Crystal	Space group	System	Theory	Ionization potential (IP) [eV]
Ga2SiGeF10	R3	(11-20) surface	ML-DFT-r2SCAN	7.5
BaLa2Se4	No. 122	(211) face	ML-DFT-r2SCAN	4.8